Properties predicted by machine learning for known or invented materials

We ran ML-r²SCAN with HSE06's shift on a-Al$_{0.83}$Ca$_{0.17}$O$_{1.42}$ (remark: a learned potential made the glass; this method failed a lab check) and found that its predicted Tauc optical gap is 5.54 eV.
When amorphous Ge28Sb7Se61Te4 is calculated with ML-r²SCAN with HSE06's shift (remark: a learned potential made the glass; this method failed a lab check), the predicted Tauc optical gap is 1.50 eV.